A fitted model's guesses for real and hypothetical materials:

With ML-r2SCAN+rVV10, we obtain for hexagonal BaAgSb(0001) with a cubic LiI(110) overlayer (remark: this method failed a lab check) a work of separation W_sep of 0.35 J/m². Calculations on orthorhombic TlIn3Te3 (Pnnm) with ML-HSE yield a predicted band gap E_g of 0.86 eV.